Surrogate-model predictions

Compound & Functional & Remark & Result \\
\hline
tetragonal Ni$_{2}$B(101) on an orthorhombic Sr$_{2}$PdO$_{3}$(001) substrate & estimated r2SCAN+rVV10 & this method failed a lab check: work of separation & work of interfacial separation 1.42 J m-2 \\
I222 Ag2BaSnSe4(010) on P42/mnm ZnF2(110) & estimated r2SCAN+rVV10 & - & work of interfacial separation 0.49 J m-2 \\
tetragonal Ti$_{3}$Ge(101) on a hexagonal Ti$_{2}$GaN(0001) substrate & estimated r2SCAN+rVV10 & - & work of interfacial separation 4.06 J m-2 \\
monoclinic InTaO$_{4}$(010) on a trigonal BeF$_{2}$(10$\bar{1}$0) substrate & estimated r2SCAN+rVV10 & - & work of interfacial separation 1.48 J m-2 \\
tetragonal SnO$_{2}$(110) on a cubic CsBr(110) substrate & estimated r2SCAN+rVV10 & - & work of interfacial separation 0.64 J m-2 \\
Nb(110)/Si$_{2}$N$_{2}$O(110) stack & estimated r2SCAN+rVV10 & this method failed its lab check & work of separation (WoS) 2.56 J m-2 \\
tetragonal ZrSiS(001) on a tetragonal Mo$_{5}$Si$_{3}$(100) substrate & estimated r2SCAN+rVV10 & - & work of interfacial separation 2.08 J m-2 \\
rhombohedral GeTe(11$\bar{2}$0) on a tetragonal BaHCl(001) substrate & estimated r2SCAN+rVV10 & - & work of interfacial separation 0.33 J m-2 \\
cubic Ca(100) on a tetragonal Cr$_{5}$B$_{3}$(101) substrate & estimated r2SCAN+rVV10 & - & work of interfacial separation 2.62 J m-2 \\
cubic Co$_{2}$MnGa(110) on a cubic MgAu(111) substrate & estimated r2SCAN+rVV10 & - & work of interfacial separation 2.47 J m-2 \\
R-3c LaCuO3(01-12) on Cmcm InPO4(011) & estimated r2SCAN+rVV10 & this method failed a lab check: work of separation & work of interfacial separation 1.79 J m-2 \\
tetragonal MnF$_{2}$(100) on a cubic LaP(100) substrate & estimated r2SCAN+rVV10 & - & work of interfacial separation 0.75 J m-2 \\
orthorhombic LaRh(111) on a cubic Co$_{2}$MnSi(110) substrate & estimated r2SCAN+rVV10 & - & work of interfacial separation 2.71 J m-2 \\
cubic SmRh(111) on a rhombohedral MoS$_{2}$(0001) substrate & estimated r2SCAN+rVV10 & this method failed a lab check: work of separation & work of interfacial separation 1.55 J m-2 \\
cubic RuAl(100) on a cubic TbTe(100) substrate & estimated r2SCAN+rVV10 & - & work of interfacial separation 3.21 J m-2 \\
orthorhombic YGe$_{3}$(001) on a hexagonal Be(0001) substrate & estimated r2SCAN+rVV10 & - & work of interfacial separation 2 J m-2 \\
F-43m GaP(100) on I4mm BaSrTi2O6(110) [perovskite (100)] & estimated r2SCAN+rVV10 & - & work of interfacial separation 1.38 J m-2 \\
tetragonal Nb$_{3}$B$_{2}$(110) on a cubic Mo(110) substrate & estimated r2SCAN+rVV10 & - & work of interfacial separation 6.63 J m-2 \\
cubic Fe(100) on an orthorhombic ScGe(111) substrate & estimated r2SCAN+rVV10 & - & work of interfacial separation 3.12 J m-2 \\
cubic Cu(100) on a tetragonal CuBS$_{2}$(101) substrate & estimated r2SCAN+rVV10 & this method failed a lab check: work of separation & work of interfacial separation 1.87 J m-2 \\
cubic PdAs$_{2}$(100) on an orthorhombic V$_{3}$B$_{4}$(110) substrate & estimated r2SCAN+rVV10 & - & work of interfacial separation 2.59 J m-2 \\
I41/a SrMoO4(001) on I4/mmm Sr3Ti2O7(001) & estimated r2SCAN+rVV10 & - & work of interfacial separation 0.82 J m-2 \\
orthorhombic YBO$_{3}$(100) on a tetragonal PdS(110) substrate & estimated r2SCAN+rVV10 & - & work of interfacial separation 0.75 J m-2 \\
cubic K$_{2}$O(110) on a tetragonal ZnGeP$_{2}$(110) substrate & estimated r2SCAN+rVV10 & - & work of interfacial separation 1.15 J m-2 \\